Learned estimates of DFT results for real and hypothetical materials (not first-principles results)

1. Ti₃In₃Ag₉Te₄Se₈ (No. 215): ML-DFT-HSE06 electronic contribution to the dielectric constant 7.07
2. ZrSnNb₂(PO₄)₆ (No. 146): ML-DFT-HSE06 electronic contribution to the dielectric constant 2.93
3. Sr₂BaTe₃ (No. 164): ML-r²SCAN and r²SCAN+rVV10 electronic contribution to the dielectric constant 5.39
4. Si4SnGeSe12 (Pmc21): ML-DFT-r2SCAN r2SCAN high-frequency relative permittivity 6.05
5. Y₂MoO₆ (No. 121): ML-DFT-HSE06 electronic contribution to the dielectric constant 3.65
6. BaTi₃VSiO₁₁ (No. 15): ML-DFT-r2SCAN electronic contribution to the dielectric constant 4.84
7. CaTeO₃ (No. 161): ML-DFT-r2SCAN electronic contribution to the dielectric constant 3.56
8. Sr₄NiO₅ (No. 71): ML-DFT-HSE06 electronic contribution to the dielectric constant 3.72
9. Sr₃NdRuIrO₉ (No. 186): ML-DFT-HSE06 electronic contribution to the dielectric constant 5.57
10. Ag₂CaGeTe₄ (No. 82): ML-r²SCAN and r²SCAN+rVV10 electronic contribution to the dielectric constant 8.6
11. MgScAlS₄ (No. 74): ML-DFT-r2SCAN electronic contribution to the dielectric constant 5.69
12. Ba5Bi2S2 (Cmc21): ML-DFT-HSE06 electronic contribution to the dielectric constant 7.23